Every entry in this file is a machine-learned estimate of what the listed functional would return, not a calculated or measured result. Some random noise has been added.

Result for the complex formed when nickel at an interstitial site joins the vacancy-dopant cluster P2V in Si (remark: all defects neutral), ML-estimated HSE06 level, binding energy of the added interstitial: 3.56 eV.
Method: ML-estimated HSE06; property: capture energy (drop in energy on adding one neutral interstitial to the neutral cluster); structure: the Pd_i defect held at a complex of one vacancy and three S on adjoining lattice sites in α-Ge; value: 1.8 eV.
For the Eb (> 0 is attractive) for neutral pair from neutral constituents for Y_Ge-Zr_Ge in germanium (Ge), the ML-estimated HSE06 value is about 2.25 eV.
We report the ML-estimated HSE06 sequential binding energy (energy with which the preformed neutral cluster holds one further neutral interstitial) for the complex formed when manganese at an interstitial site joins a vacant site bordered by three C in substitutional positions in diamond cubic Si (Fd-3m) as 2.39 eV.
ML-estimated HSE06 binding energy (positive if they attract) (between neutral defects) for a Li interstitial defect complexed with a Cu interstitial defect (Li_i–Cu_i) in zinc-blende Si0.5Ge0.5 (ordered mixed crystal): 0.89 eV.
If ML-estimated HSE06 is used for bromine on a lattice site complexed with a tungsten interstitial defect (Br$_{Ge}$–W$_{i}$) in α-Ge, the resulting E$_b$ for neutral defects (positive if bound) is 2.3 eV.
ML-estimated HSE06 | the Na_Ge-Br_Ge associate in zinc-blende GeSi (ordered alloy structure) | Eb for neutral pair from neutral constituents (isolated defects minus complex) | 2.8 eV
When a Ta substitutional neighboring an As substitutional (Ta$_{Ge}$–As$_{Ge}$) in Ge (germanium) is treated with ML-estimated HSE06, the E$_{bind}$ (positive = bound) for neutral defects is 0.88 eV.
Entry for the complex formed by a sulfur interstitial defect and a substitutional antimony impurity at the silicon site in zinc-blende Si0.5Ge0.5 (ordered alloy phase): ML-estimated HSE06 pair binding energy (neutral defects, positive means attraction) = 1.1 eV.
The ML-estimated HSE06 number for the interstitial binding energy (relative to the existing neutral cluster and a distant neutral interstitial, positive if bound) of the Ru_i defect bound to the B2V complex in diamond cubic Si (Fd-3m) is 3.86 eV.
The ML-estimated HSE06 data give the binding energy (positive if they attract) (between neutral defects) for a defect pair of the Cr interstitial and a substitutional Mg impurity at the Si site in zinc-blende SiGe (F-43m, ordered arrangement of the alloy atoms) as 1.7 eV.
In this work, the attachment energy (one extra neutral interstitial joining a neutral cluster, positive if bound) for an interstitial boron atom attached to the vacancy-dopant cluster S2V in diamond-cubic Ge (Fd-3m) at the ML-estimated HSE06 level is 3.2 eV.
Note on Be substituting for Ge adjacent to Ba substituting for Si in zinc blende Si₀.₅Ge₀.₅ (alloy with ordered site occupancy): binding energy E_b (neutral defects, energy cost of separating the pair) with ML-estimated HSE06 is about 2.1 eV.
We consider a complex of substitutional H and substitutional Ni in germanium (Ge), for which the ML-estimated HSE06 E_bind (energy cost of separating the pair) for neutral pair from neutral constituents is 1.02 eV.
